formula, symmetry, system, method, remark, transition level above valence band (+1/0) [eV]
Cs2Hg3Se4, Ibam, Cs vacancy, ML-r2SCAN+rVV10 with HSE06 band edges, further charges may be stable, 0.3
GeAsSe, C2/m, I-on-Se substitution (I_Se), ML-r2SCAN+rVV10 with HSE06 band edges, further charges may be stable, 0.7
Ca3MgO4, Cmmm, F on O's site, ML-HSE06, further charges may be stable, 5.6
SrWS4, P-3m1, La-on-Sr substitution (La_Sr), ML-r2SCAN+rVV10 with HSE06 band edges, further charges may be stable, 2.0
Zn4Se3S, Pmm2, S on Zn's site, ML-DD-RSH-CAM, further charges may be stable, 0.7
Ag4SiO4, P4_2/n, F-on-O substitution (F_O), ML-r2SCAN with HSE06 band edges, further charges may be stable, 1.6
RhLiK2H6, Fm-3m, Ca-on-Li substitution (Ca_Li), ML-HSE06, further charges may be stable, 4.0
Cd2HgMgS4, I-42m, Ni-on-Mg substitution (Ni_Mg), ML-r2SCAN+rVV10 with HSE06 band edges, further charges may be stable, 0.5
BaPTe3, P-42_1m, O-on-P substitution (O_P), ML-HSE06, further charges may be stable, 0.7
InPrRb2Cl6, P2_1/c, Ca-on-Rb substitution (Ca_Rb), ML-HSE06, further charges may be stable; 4f levels left out, 3.1
WS2, P6_3/mmc, N-on-S substitution (N_S), ML-r2SCAN+rVV10 with HSE06 band edges, further charges may be stable, 0.0
GaNa3K6Sb4, P6_3/mmc, Si-on-Ga substitution (Si_Ga), ML-HSE06, further charges may be stable, 1.1